Estimates for ideal, clean interfaces

* V (110) bonded to B-ended aluminium diboride-structured VB2 (0001): ML-estimated r2SCAN+rVV10 (remark: this method has passed no lab check, and failed one on pairs that react) work of separation (WoS) 6.68 J m-2
* Ti3AlC (100) grown on VFeSb (110): ML-estimated r2SCAN+rVV10 (remark: this method failed a lab check: work of separation) work of interfacial separation 3.26 J m-2
* MoGe2 (001) grown on Nb2AlC (0001): ML-estimated r2SCAN+rVV10 work of interfacial separation 4.24 J m-2
* Pd2Si (11-21) grown on YbPd (111): ML-estimated r2SCAN+rVV10 work of interfacial separation 2.78 J m-2
* Bi4Se3 (0001) grown on Ge2As2Te5 (0001): ML-estimated r2SCAN+rVV10 (remark: this method failed a lab check: work of separation) work of interfacial separation 0.38 J m-2
* Pt (100) grown on LiNbO2 (0001): ML-estimated r2SCAN+rVV10 (remark: this method failed a lab check: work of separation) work of interfacial separation 1.51 J m-2
* TaB2 (0001) grown on RbSmO2 (10-14): ML-estimated r2SCAN+rVV10 (remark: this method failed a lab check: work of separation) work of interfacial separation 1.31 J m-2
* Ti3AlN (100) grown on TaGe2 (0001): ML-estimated r2SCAN+rVV10 work of interfacial separation 3.39 J m-2
* CdBr2 (0001) grown on Ag2O (100): ML-estimated r2SCAN+rVV10 work of interfacial separation 0.49 J m-2
* BaO (100) grown on rhombohedral BaTiO3 (11-20): ML-estimated r2SCAN+rVV10 work of interfacial separation 0.61 J m-2
* WSe2 (0001) grown on CaPtF6 (01-12): ML-estimated r2SCAN+rVV10 work of interfacial separation 0.21 J m-2
* Ca (111) bonded to rock salt-structured HfN (110): ML-estimated r2SCAN+rVV10 (remark: this method has passed no lab check, and failed one on pairs that react) work of separation (WoS) 2.66 J m-2
* P63/mmc Ti2AlN(0001) on F-43m ZnTe(111)A: ML-estimated r2SCAN+rVV10 (remark: this method failed a lab check: work of separation) work of interfacial separation 2.32 J m-2
* Co2MnSn (110) grown on Au (111): ML-estimated r2SCAN+rVV10 work of interfacial separation 2.57 J m-2
* Cr (110) grown on Ag2SO4 (011): ML-estimated r2SCAN+rVV10 (remark: this method failed a lab check: work of separation) work of interfacial separation 2 J m-2
* Ag (001) bonded to orthorhombic perovskite-structured CaZrO3 (001): ML-estimated r2SCAN+rVV10 (remark: this method failed a lab check: a work of adhesion's change between two substrates) work of separation (WoS) 0.78 J m-2
* Pd3Sn (110) grown on Cs2PtCl6 (110): ML-estimated r2SCAN+rVV10 (remark: this method failed a lab check: work of separation) work of interfacial separation 0.66 J m-2
* MgPd (100) grown on ZrSiS (001): ML-estimated r2SCAN+rVV10 work of interfacial separation 1.49 J m-2
* Mg (0001) bonded to Ca-ended orthorhombic perovskite-structured CaSnO3 (010): ML-estimated r2SCAN+rVV10 (remark: this method failed a lab check: a work of adhesion's change between two substrates) work of separation (WoS) 1.05 J m-2
* Na (110) grown on TiB2 (10-11): ML-estimated r2SCAN+rVV10 work of interfacial separation 1.32 J m-2
* NbSe2 (0001) grown on TlF (001): ML-estimated r2SCAN+rVV10 (remark: this method failed a lab check: work of separation) work of interfacial separation 0.37 J m-2
* Pm-3m VIr3(111) on Fm-3m Rh(111): ML-estimated r2SCAN+rVV10 work of interfacial separation 5.75 J m-2
* PrHg (111) grown on Al (110): ML-estimated r2SCAN+rVV10 work of interfacial separation 2.06 J m-2
* Ta3B2 (100) grown on Mo3B2 (100): ML-estimated r2SCAN+rVV10 work of interfacial separation 7.57 J m-2
* Pm-3m RuAl(110) on Pa-3 PtP2(110): ML-estimated r2SCAN+rVV10 (remark: this method failed a lab check: work of separation) work of interfacial separation 3.56 J m-2
* Nb3Sn (100) grown on BaAg5 (11-21): ML-estimated r2SCAN+rVV10 work of interfacial separation 2.5 J m-2
* CoAl (100) grown on Nb3S4 (10-10): ML-estimated r2SCAN+rVV10 work of interfacial separation 2.87 J m-2
* FeNi3 (110) grown on GaF3 (01-12): ML-estimated r2SCAN+rVV10 (remark: this method failed a lab check: work of separation) work of interfacial separation 1.01 J m-2
* Cu (111) grown on Cs2HgO2 (001): ML-estimated r2SCAN+rVV10 (remark: this method failed a lab check: work of separation) work of interfacial separation 0.41 J m-2
* Co (0001) bonded to orthorhombic perovskite-structured NaTaO3 (010): ML-estimated r2SCAN+rVV10 (remark: this method failed a lab check: a work of adhesion's change between two substrates) work of separation (WoS) 0.55 J m-2
* Mg (0001) bonded to scheelite-structured CaWO4 (001): ML-estimated r2SCAN+rVV10 (remark: this method failed a lab check: a work of adhesion's change between two substrates) work of separation (WoS) 0.52 J m-2
* TiTe2 (0001) grown on Ta2Si (101): ML-estimated r2SCAN+rVV10 work of interfacial separation 1.36 J m-2